# Approximate values from a learned model for real and hypothetical materials (not calculations)

## stack of two Ta<sub>4</sub>Co<sub>2</sub>PdSe<sub>12</sub> monolayers
ML-r2SCAN+rVV10 results
remark: this method failed a lab check
work of adhesion (W<sub>ad</sub>): 0.340 J m-2

## melt-quenched amorphous Si<sub>0.79</sub>La<sub>0.21</sub>O<sub>1.18</sub>N<sub>0.48</sub>
ML-r²SCAN results
remark: a learned potential made the glass
energy of formation: -2.49 eV per atom

## melt-quenched amorphous SiO<sub>2</sub>-GeO<sub>2</sub>-B<sub>2</sub>O<sub>3</sub> (46.2 mol% GeO<sub>2</sub> and 7.5 mol% B<sub>2</sub>O<sub>3</sub>, balance SiO<sub>2</sub>)
ML-r²SCAN results
remark: a learned potential made the glass
static dielectric constant: 4.46

## Pnma SrCaGe(001) on Fm-3m ZrO2(111), fit 2
ML-r2SCAN+rVV10 with HSE06 band edges results
valence band offset of SrCaGe with respect to ZrO<sub>2</sub>: 4.32 eV

## P1 S3 Sn1 (R3m), sulfur interstitial migration, path: the easiest
ML-r2SCAN+rVV10 on a learned potential's paths results
migration energy barrier: 0.53 eV

## Y<sub>3</sub>Si<sub>5</sub> on top of AlN(10-10)
ML-r²SCAN results
specific interfacial energy: 1.46 J m-2

## LaRh2GaAs (P4/nmm)
ML-r²SCAN results
bulk modulus B: 138 GPa

## amorphous Al51Li42N7 oxide
ML-r2SCAN+rVV10 results
remark: a learned potential made the glass
formation energy E<sub>f</sub>: -2.86 eV per atom